Read every value below as a machine-learned estimate of what the stated method would give, not as a calculation or measurement. Some random noise has been added.

Method: ML-estimated r²SCAN; property: segregation energy; structure: interstitial palladium sitting between the Cd (hcp) film and the Si(110) surface (remark: an idealized interface); value: -1.72 eV.
Method: ML-estimated r²SCAN; property: segregation energy per dopant atom; structure: tungsten at an interstitial site at the interface of Si(110) with an overlayer of Er3Si5 (remark: an idealized interface); value: -2.6 eV.
As for one gold atom in an interstitial position at the junction of Ti2AlN (MAX phase) and Si(001) (remark: an idealized interface), the interface segregation energy with ML-estimated r²SCAN comes out at -2.9 eV.
Going by ML-estimated r²SCAN, the interface segregation energy for indium at a site normally held by Si at the buried interface of Hf5Ge3-covered SiGe(001) (remark: an idealized interface) should be -1.3 eV.
The ML-estimated r²SCAN number for the best-site segregation energy (interface minus semiconductor interior) of one nitrogen atom in an interstitial position at the boundary between Si(001) and a film of amorphous Hf0.6Mg0.4O1.6 (remark: an idealized interface; a learned potential made the glass) is -1.6 eV.
We consider the antimony-on-Ge substitution at the buried interface of Mo3Ge (A15)-covered Ge(111) (remark: an idealized interface), for which the ML-estimated r²SCAN interfacial dopant segregation energy is about -1.29 eV.
This section concerns the O_i defect in the interfacial region of ZrSi2/SiGe(001) (remark: an idealized interface), whose bulk-to-interface transfer energy (dopant energy at the best interface site minus that in the semiconductor) in ML-estimated r²SCAN is about -1.0 eV.
With ML-estimated r²SCAN, the segregation energy (energy change on moving the dopant from inside the semiconductor to its most stable interface site) for an interstitial titanium atom at the junction of Mo3Ge and Si(111) (remark: an idealized interface) is -2.4 eV.
For a substitutional selenium atom at the interface that Si(001) forms with Rh2Ge (remark: an idealized interface), the segregation energy (negative when the best interface site is more stable than a site inside the semiconductor) expected from ML-estimated r²SCAN is about -1.70 eV.
